Estimated by a model fitted to DFT

Compound; Symmetry; Case; Theory; Remark; Result
silicon (Si); -; substitutional Y impurity next to vanadium at an interstitial site; ML-estimated HSE06; -; E_bind ((Y(Si)-vanadiumᵢ)[+] formed from Y(Si)[0] + vanadiumᵢ[+], positive if bound) 1.32 eV
zinc selenide (ZnSe); -; Si–Be defect pair (Si(Zn)–Beᵢ); estimated HSE06; -; E_bind ((Si(Zn)-Beᵢ)[+] formed from Si(Zn)[0] + Beᵢ[+], positive if bound) 1.07 eV
IGZO (InGaZnO₄); P2/m, monoclinic; Ca–Zn defect pair (Ca(Zn)–Zn(In)), an ordered alloy; ML-estimated HSE06; -; E_bind (neutral defects, positive if bound) 0.19 eV
3C-silicon carbide; F4̄3m, cubic; La–Mg defect pair (La(C)–Mg(C)); surrogate HSE06; -; E_bind ((La(C)-Mg(C))[2+] formed from La(C)[+] + Mg(C)[+], positive if bound) 2.21 eV
zinc oxide (ZnO); -; P–S defect pair (P(O)–S(O)); ML-predicted HSE06; shallow levels aren't counted; E(0/+) - E_VBM 1.33 eV
aluminum nitride (AlN); -; Ga–H defect pair (Ga(Al)–Hᵢ); ML-HSE06; -; E_bind (neutral defects, positive if bound) -0.02 eV
θ-alumina; C2/m, monoclinic; Mo–Sn defect pair (Mo(Al)–Sn(Al)); ML-predicted HSE06; shallow levels aren't counted; E(-/0) - E_VBM 4.99 eV
m-hafnium oxide; -; vacancy–N defect pair (V(O)–Nᵢ); ML-HSE06; -; E_bind ((V(O)-Nᵢ)[3+] formed from V(O)[2+] + Nᵢ[+], positive if bound) 0.49 eV
α-quartz GeO2; P3121; Al on Ge's site next to interstitial Li; ML-predicted HSE06; shallow levels aren't counted; E(0/+) - E_VBM 0.69 eV
zinc telluride (ZnTe); -; diffusion of the Fe(Zn)-V(Zn) complex, singly negative; estimated r²SCAN; -; migration barrier 1.35 eV
beta-Ga2O3; C2/m; Ge on Ga's site next to Zn on Ga's site; estimated HSE06; shallow levels aren't counted; E_CBM - E(+/2+) 3.85 eV
germanium (Ge); -; Cl at an interstitial site next to vanadium at an interstitial site; ML-predicted HSE06; -; E_bind ((Clᵢ-vanadiumᵢ)[+] formed from Clᵢ[0] + vanadiumᵢ[+], positive if bound) 0.92 eV